ML estimates for materials that may not exist (not calculations):

ML-r2SCAN with HSE06's shift predicts that a-Ta$_{0.61}$Ge$_{0.22}$Ti$_{0.1}$Hf$_{0.07}$O$_{2.3}$ (remark: a learned potential made the glass; this method failed a lab check) has an estimated Tauc gap of 4.63 eV.

ML-r2SCAN+rVV10 with HSE06 band edges predicts that a film of Li$_{2}$CN$_{2}$ (101) on CaO (100) has a valence-band edge of the film above that of the substrate of 0.29 eV.

ML-r²SCAN predicts that the yttrium aluminum sulfide Y$_{6}$AlS$_{5}$ (No. 12) (remark: without LO-TO splitting) has a highest optical phonon frequency at Γ of 325 1/cm.

ML-r²SCAN gives the lithium tantalum oxide Li$_{2}$TaO$_{3}$ (No. 70) a hole eff. mass of 2.14 m_0.

ML-r2SCAN+rVV10 with HSE06 band edges gives a film of Cu$_{3}$PSe$_{4}$ (010) on Cr$_{2}$O$_{3}$ (01$\bar{1}$2) a valence-band edge of the film above that of the substrate of 1.77 eV.

ML-r2SCAN+rVV10 gives mercury gallium selenide (No. 82) (T = 300 K) a κ$_{L}$ (isotopically pure) of 2.12 W/(m·K).

ML-r²SCAN predicts that the (001) facet of lanthanum platinum arsenide LaPt$_{3}$As (No. 107) has a work function of 4.42 eV.

ML-r²SCAN gives BeO (P63mc) a directionally averaged lattice thermal conductivity κ$_{l}$ at room temperature for a monoisotopic composition (Peierls–Boltzmann equation, r2SCAN) of 279 W/(m·K).

ML-r2SCAN+rVV10 with HSE06 band edges gives P-3m1 Ge2Sb2Te5(0001) on Cmc21 Bi2SiO5(100) a valence-band edge of the film above that of the substrate of 2.77 eV.

an ML model of a learned potential predicts that a-Si$_{0.61}$La$_{0.24}$Sc$_{0.15}$O$_{1.8}$ has a specific mass of 3.54 g/cm³.

ML-HSE06 gives Ca2Mg2CuP3 (P63/mmc) an optical dielectric constant of 7.87.

ML-HSE06 gives $\mathrm{V_{F}}$ in calcium fluorosilicate (No. 166) (remark: further charges may be stable) an ε(+/0) − E$_{v}$ of 6.95 eV.